Estimates for ideal, clean interfaces

Crystal	Method	Remark	Work of separation [J/m²]
cubic ZrB12 (100) with a cubic Nb3Al2C (100) overlayer	ML-estimated r²SCAN+rVV10	-	4.2
orthorhombic CaAg (001) with a hexagonal Co (10-10) overlayer	ML-estimated r²SCAN+rVV10	-	2.4
P6/mmm ScB2(10-11) on P63/mmc Ti2AlC(0001)	ML-estimated r²SCAN+rVV10	-	3.7
orthorhombic PbBr2 (001) with a trigonal Li2CeP2 (0001) overlayer	ML-estimated r²SCAN+rVV10	-	0.4
Pnma Co2Si(001) on P41212 TeO2(100)	ML-estimated r²SCAN+rVV10	this method failed a lab check: work of separation	2.4
Fm-3m CoSi2(111) on R-3c TeO3(0001)	ML-estimated r²SCAN+rVV10	this method failed a lab check: work of separation	4.5
rock-salt KI (110) with a cubic CoSi (110) overlayer	ML-estimated r²SCAN+rVV10	this method failed a lab check: work of separation	0.4
P-3m1 PtTe2(0001) on P63/mmc V2AlC(0001)	ML-estimated r²SCAN+rVV10	-	2.4
rhombohedral In6WO12 (12-3-1) with a trigonal Hf2N2S (0001) overlayer	ML-estimated r²SCAN+rVV10	-	2.5
cubic KBr (110) with an orthorhombic Ru5Si3 (110) overlayer	ML-estimated r²SCAN+rVV10	this method failed a lab check: work of separation	0.7
L12 ScRh3 (100) with a tetragonal W2B (101) overlayer	ML-estimated r²SCAN+rVV10	-	5.8
hexagonal SrAgP (10-12) with a cubic KCl (100) overlayer	ML-estimated r²SCAN+rVV10	-	0.5
trigonal La2O3 (01-11) with a cubic Ir (110) overlayer	ML-estimated r²SCAN+rVV10	this method failed a lab check: work of separation	1.8
P6/mmm NdGa2(10-12) on Fd-3m ZnGa2O4(100)	ML-estimated r²SCAN+rVV10	this method failed a lab check: work of separation	3
fluorite ThO2 (110) with a bcc Mo (110) overlayer	ML-estimated r²SCAN+rVV10	this method failed a lab check: work of separation	1.3
Pm-3m HoTl(110) on P42/nmc ZrO2(101)	ML-estimated r²SCAN+rVV10	this method failed a lab check: work of separation	1.5
cubic Ge (111) with a tetragonal AgInS2 (110) overlayer	ML-estimated r²SCAN+rVV10	-	1.2
P63/mmc Ru(0001) on I41/a SrMoO4(101)	ML-estimated r²SCAN+rVV10	this method failed a lab check: work of separation	0.7
L12 VIr3 (110) with an orthorhombic PtGe2 (101) overlayer	ML-estimated r²SCAN+rVV10	-	3.5
Ag(111) on Mg-ended KMgF3(001) (cubic perovskite structure)	ML-estimated r²SCAN+rVV10	this method failed a lab check: a work of adhesion's change between two substrates	0.4
MAX-phase Zr2InN (0001) with a tetragonal Nb4N5 (001) overlayer	ML-estimated r²SCAN+rVV10	-	3.8
Re(0001) on CaZrO3(001) (orthorhombic perovskite structure)	ML-estimated r²SCAN+rVV10	this method failed a lab check: a work of adhesion's change between two substrates	1.6
orthorhombic FeAl6 (100) with an orthorhombic Zr3AlN (010) overlayer	ML-estimated r²SCAN+rVV10	-	3.5
tetragonal Cu2ZnGeS4 (001) with a CsCl-type TmTl (100) overlayer	ML-estimated r²SCAN+rVV10	this method failed a lab check: work of separation	3.4
rhombohedral NiS (11-20) with an orthorhombic W2C (101) overlayer	ML-estimated r²SCAN+rVV10	-	3.1
bcc W (100) with a monoclinic Pt5Se4 (001) overlayer	ML-estimated r²SCAN+rVV10	-	3.2
Pm-3m CuAu3(100) on P-4m2 AlInAs2(001) [zincblende (100)]	ML-estimated r²SCAN+rVV10	this method failed a lab check: work of separation	1.7
P4/mmm BaNb4O6(001) on Fm-3m Co2FeAl(100)	ML-estimated r²SCAN+rVV10	-	3.1
6H SiC(0001)B on R-3m B6As(0001)	ML-estimated r²SCAN+rVV10	-	5.2
Pm-3m Cu3Au(100) on R-3m Bi2GeTe4(0001)	ML-estimated r²SCAN+rVV10	this method failed a lab check: work of separation	1.2
hexagonal Mg (0001) with a tetragonal TiAl (110) overlayer	ML-estimated r²SCAN+rVV10	-	2
hexagonal Tm (0001) with a tetragonal BaNb4O6 (001) overlayer	ML-estimated r²SCAN+rVV10	-	2.9